About these data: all values are estimated by a machine-learned model of the named method and are neither calculated nor measured. Some random noise has been added.

As for a pair of adjacent defects in SiGe (F-43m) comprising the Sn-on-Ge substitution and interstitial Fe, the complex binding energy (sum of the two neutral formation energies minus that of the neutral pair) with ML-estimated HSE06 comes out at 0.46 eV.
Based on ML-estimated HSE06, the interstitial-to-cluster binding energy for an extra F atom between lattice sites held at the vacancy-centred SbV cluster in Si (Fd-3m) (remark: all defects neutral) is estimated at 2.5 eV.
We consider an interstitial Sc atom held at the vacancy-centred SeV cluster in silicon, for which the ML-estimated HSE06 interstitial binding energy (relative to the existing neutral cluster and a distant neutral interstitial, positive if bound) is 3.24 eV.
Turning to the nearest-neighbour configuration of C at an interstitial site and Bi on the Si sublattice in SiGe, ordered as zinc blende (the real alloy is random), the ML-estimated HSE06 pair binding energy (energy of the isolated neutral defects minus that of the neutral pair) amounts to 0.4 eV.
The short answer is that the ML-estimated HSE06 pair binding energy for a defect pair in SiGe, ordered as zinc blende (the real alloy is random) with an extra B atom between lattice sites next to Mg substituting for Si (remark: all defects neutral) is 2.0 eV.
For the Cd-on-Ge substitution next to C on a host lattice site in germanium, the binding energy (drop in energy from two distant neutral defects to one neutral pair) expected from ML-estimated HSE06 is about 0.8 eV.
We report the ML-estimated HSE06 total complex binding energy (summed formation energies of the neutral constituents minus that of the neutral cluster) for a vacancy whose nearest neighbours include two Te and two As in Ge (Fd-3m) as 7.61 eV.
The neutral-pair binding energy (positive when the pair is more stable than its separate neutral parts) for an extra Zr atom between lattice sites in the first coordination shell of the Cr interstitial in Si (Fd-3m), according to ML-estimated HSE06, is about 0.9 eV.
Going by ML-estimated HSE06, the pair dissociation energy (energy needed to split the neutral pair into isolated neutral defects) for one vanadium atom in an interstitial position immediately neighbouring a single Ru interstitial in Si should be 1.24 eV.
Within ML-estimated HSE06, the pair binding energy (energy of the isolated neutral defects minus that of the neutral pair) for substitutional C on the Ge site and W occupying one Ge site side by side in Ge (Fd-3m) comes to 1.4 eV.
ML-estimated HSE06 predicts the neutral binding energy (referenced to the two isolated neutral defects, positive if pairing is favoured) for the nearest-neighbour configuration of substitutional O on the Ge site and the vanadium interstitial in SiGe to be 2.5 eV.
